Estimates for ideal, clean interfaces

According to ML-r2SCAN+rVV10, Fm-3m Al(100) on Im-3m Li(111) has an interfacial work of separation of 1.8 J m-2. According to ML-r2SCAN+rVV10, a film of cubic Mo3Ga(110) on orthorhombic Nb3B4(101) has an interfacial work of separation of 5 J m-2. According to ML-r2SCAN+rVV10, a film of rhombohedral NaHoS2(10-14) on tetragonal PrOCl(001) has an interfacial work of separation of 0.8 J m-2. At the ML-r2SCAN+rVV10 level, Fm-3m Rh(111) on Fddd RuGa2(111) (remark: this method failed a lab check: work of separation) shows an interfacial work of separation of 3.7 J m-2.